| formula | space group | theory | energy spacing of the two uppermost valence bands [eV] |
|---|---|---|---|
| Na2Ag2ZrSe4 | C222 | ML-r2SCAN+rVV10 | 0.417 |
| trigonal AlBeNa₅K₂As₄ | P3m1, no. 156 | ML-r2SCAN | 0.005 |
| rhombohedral K₃Te₆PF₃₂ | R3, no. 146 | ML-r2SCAN+rVV10 | 0.083 |
| monoclinic HoNaCl₄ | P2/c, no. 13 | ML-r2SCAN+rVV10 | 0.001 |
| orthorhombic Bi₂Be₃P₄ | Pna2₁, no. 33 | ML-r2SCAN+rVV10 | 0.005 |
| orthorhombic Mo₃TiMgO₁₂ | Pna2₁, no. 33 | ML-r2SCAN | 0.000 |
| tetragonal PdHgTl₂Cl₆ | I4/mmm, no. 139 | ML-r2SCAN+rVV10 | 0.449 |
| trigonal CaRbSbCl₆ | P312, no. 149 | ML-r2SCAN+rVV10 | 1.286 |
| monoclinic PdLiKS₅ | P2₁/m, no. 11 | ML-r2SCAN | 0.033 |
| LiNbSiO5 | C2/c | ML-r2SCAN | 0.037 |
| Na2Y2ZrSe6 | C2/m | ML-r2SCAN+rVV10 | 0.002 |
| Cs4CaCd3F12 | Im-3m | ML-r2SCAN | 0.003 |
| monoclinic PaScZn₂N₄ | P2/m, no. 10 | ML-r2SCAN | 0.221 |
| triclinic LiSiO₅Ta | P-1, no. 2 | ML-r2SCAN | 0.024 |
| tetragonal Ca₅OS₄ | I4, no. 79 | ML-r2SCAN+rVV10 | 0.005 |
| Sr3UN4 | P2/c | ML-r2SCAN | 0.028 |
| trigonal Hf₄Lu₂BaS₁₂ | P-3, no. 147 | ML-r2SCAN+rVV10 | 0.007 |
| rhombohedral YNa₂CsH₆ | R3, no. 146 | ML-r2SCAN+rVV10 | 0.067 |
| orthorhombic ZrCuSbO₅ | Cmc2₁, no. 36 | ML-r2SCAN+rVV10 | 0.014 |
| monoclinic Tl₂SiSe₂S | Pm, no. 6 | ML-r2SCAN+rVV10 | 0.163 |
| tetragonal ordered Ga₀.₇₅Al₀.₂₅P | I-42m, no. 121 | ML-r2SCAN | 0.000 |
| monoclinic Ag₃AsF₆ | P2₁/c, no. 14 | ML-r2SCAN | 0.019 |
| rhombohedral Al₂MgSe₄ | R-3m, no. 166 | ML-r2SCAN+rVV10 | 0.001 |
| Sr5As2O2 | Ima2 | ML-r2SCAN+rVV10 | 0.015 |
| Ca4Sn4Te7Se | I4mm | ML-r2SCAN+rVV10 | 0.282 |
| trigonal YTlGeBr₆ | P312, no. 149 | ML-r2SCAN+rVV10 | 0.789 |
| Ca2PaPO7 | Cm | ML-r2SCAN | 0.197 |
| C14H19IO4 | P21 | ML-r2SCAN+rVV10 | 0.002 |
| Rb3AcV2O8 | R-3c | ML-r2SCAN | 0.000 |
| FrTa2SbO8 | P-3 | ML-r2SCAN | 0.004 |
| tetragonal ZnRb₂GeSe₄ | I-42m, no. 121 | ML-r2SCAN+rVV10 | 0.005 |
| CsBa2In3Se3I8 | P-6 | ML-r2SCAN+rVV10 | 0.001 |